{"compound": "TlW on amorphous ZrO2 with 2 O/nm² between them", "method": "ML-DFT-r2SCAN", "remark": "a learned potential made the glass", "unrelaxed work of separation [J/m²]": 1.4}
{"compound": "Ca2F10RbRhSr", "space_group": "P-1", "method": "ML-DFT-r2SCAN", "bulk modulus [GPa]": 57}
{"compound": "Zn in Pt at 450 K", "method": "ML-DFT-r2SCAN", "free energy of segregation to grain boundaries [eV]": 0.0}
{"compound": "OPSbSc3", "space_group": "P21/m", "method": "ML-DFT-r2SCAN", "estimated band gap [eV]": 0.0}
{"compound": "melt-quenched amorphous Te65Sb18As9Si8", "method": "ML-r²SCAN+D3", "remark": "a learned potential made the glass", "formation energy [eV/atom]": 0.0}
{"compound": "a-Si0.71Y0.18Al0.11O1.006N0.566", "method": "an ML model of a learned potential", "density [g/cm³]": 3.2}
{"compound": "melt-quenched amorphous S70Ga21Ge9", "method": "ML-r²SCAN with HSE06's shift", "remark": "a learned potential made the glass; this method failed a lab check", "estimated Tauc gap [eV]": 2.2}
{"compound": "Lu3O19S3Sc2Ta", "space_group": "P4/n", "system": "Zr_Sc, in the growth regime where the defect forms most readily", "method": "ML-r²SCAN with HSE06 band edges", "remark": "further charges may be stable", "formation energy with Fermi level in mid gap [eV]": 0.1}
{"compound": "In0.625Ga0.375P/In0.375Al0.625P on GaAs(001)", "method": "ML-HSE06+SOC", "remark": "this method failed a lab check", "hole barrier from the first layer into the second [eV]": 0.4}
{"compound": "Al3CN3Si", "space_group": "Pm", "method": "ML-DFT-HSE06", "energy of formation [eV per atom]": -1.2}
{"compound": "BaGa2N4Zn2", "space_group": "Cm", "method": "ML-DFT-HSE06", "remark": "without LO-TO splitting", "top optical phonon [cm⁻¹]": 702}
{"compound": "ordered Cr2Sn0.5Ge0.5C", "space_group": "P-6m2", "system": "(21-31)-oriented surface", "method": "ML-BEEF-vdW, on RPBE's structures", "adsorption energy of OH by BEEF-vdW [eV]": -0.7}
{"compound": "GaMg9N5Ta3", "space_group": "P-6m2", "method": "ML-r²SCAN, quasi-harmonic to first order", "mean linear thermal expansion at 300 K by r2SCAN [10⁻⁶/K]": 11}
{"compound": "Cu2ZnGeTe4(001) (I-4) covered by SbI3(01-12) (R-3)", "method": "ML-r²SCAN+rVV10 with HSE06 band edges", "valence offset (film less substrate) [eV]": -1.3}
{"compound": "BN(110) (F-43m) covered by Ag3PS4(100) (Pmn21)", "method": "ML-r²SCAN+rVV10 with HSE06 band edges", "valence offset (film less substrate) [eV]": 1.5}
{"compound": "Ba4La3EuO10", "space_group": "P21/m", "system": "(001) surface, from the bulk band edges", "method": "ML-DFT-HSE06", "ionization potential [eV]": 3.8}